{"compound": "barium manganese arsenide (BaMn2As2)", "space_group": "I4/mmm", "method": "ML-r2SCAN and HSE06", "electronic dielectric constant": 10.0}
{"compound": "KBiTiVO6", "space_group": "Pma2", "method": "ML-HSE06 hybrid DFT", "electronic dielectric constant": 4.32}
{"compound": "silver chloride (AgCl)", "space_group": "Fm-3m", "method": "ML-HSE06 hybrid DFT", "electronic dielectric constant": 4.07}
{"compound": "cadmium zinc oxide (Cd2ZnO3)", "space_group": "Imm2", "method": "ML-r2SCAN meta-GGA", "optical dielectric constant calculated with r2SCAN": 6.37}
{"compound": "BaGaPO", "space_group": "P3m1", "method": "ML-HSE06, on the structure from r2SCAN+U", "electronic dielectric constant": 6.20}
{"compound": "Al5O3(PO4)3", "space_group": "C2", "method": "ML-r2SCAN meta-GGA", "electronic dielectric constant": 2.28}
{"compound": "BiMg2Se3F", "space_group": "P1", "method": "ML-r2SCAN meta-GGA", "optical dielectric constant calculated with r2SCAN": 7.33}
{"compound": "Sr4ZnF10", "space_group": "I4/m", "method": "ML-r2SCAN meta-GGA", "electronic dielectric constant": 2.20}
{"compound": "Y2GeTeO8", "space_group": "I-4", "method": "ML-HSE06 hybrid DFT", "electronic dielectric constant": 3.72}
{"compound": "Ba2Mg3Ti4CuO14", "space_group": "P2_1/m", "method": "ML-r2SCAN meta-GGA", "electronic dielectric constant": 4.56}
{"compound": "magnesium manganese cadmium sulfide (MgMnCd2S4)", "space_group": "I-42m", "method": "ML-r2SCAN meta-GGA", "optical dielectric constant calculated with r2SCAN": 4.92}
{"compound": "HgInAsS4", "space_group": "P6_322", "method": "ML-r2SCAN meta-GGA", "electronic dielectric constant": 7.36}
{"compound": "perovskite SmRhO3", "method": "ML-HSE06 hybrid DFT", "electronic dielectric constant": 6.51}
{"compound": "Cs-Sn-Bi compound CsSnBi", "space_group": "I-42d", "method": "ML-r2SCAN meta-GGA", "optical dielectric constant calculated with r2SCAN": 11.7}
{"compound": "Na3CaF5", "space_group": "I4/mcm", "method": "ML-r2SCAN meta-GGA", "electronic dielectric constant": 1.96}
{"compound": "Hf3Zn6Ga3Re5O34", "space_group": "R-3", "method": "ML-r2SCAN0", "electronic dielectric constant": 4.09}
{"compound": "molybdenum oxide (MoO3)", "space_group": "P-1", "method": "ML-r2SCANh", "electronic dielectric constant": 4.90}
{"compound": "Ba6Ca2FeW3O18", "space_group": "I4/mmm", "method": "ML-r2SCAN and HSE06", "electronic dielectric constant": 4.22}
{"compound": "zinc nickel oxide (Zn3Ni13O16)", "space_group": "P4/mmm", "method": "ML-r2SCAN+U and HSE06", "electronic dielectric constant": 4.83}
{"compound": "thulium nickel aluminum oxide (Tm2NiAl4O10)", "space_group": "P2_1/c", "method": "ML-HSE06 hybrid DFT", "electronic dielectric constant": 3.42}
{"compound": "lithium tin nitride (LiSnN)", "space_group": "P6_3mc", "method": "ML-r2SCAN and r2SCAN+rVV10", "electronic dielectric constant": 8.3}
{"compound": "barium tin oxide (BaSn2O3)", "space_group": "C2", "method": "ML-HSE06 hybrid DFT", "electronic dielectric constant": 4.75}
{"compound": "Cs2PbHgF6", "space_group": "C2/c", "method": "ML-r2SCAN meta-GGA", "electronic dielectric constant": 2.82}
{"compound": "hafnium tungsten selenide (HfW3Se8)", "space_group": "Ia-3", "method": "ML-HSE06 hybrid DFT", "electronic dielectric constant": 11.4}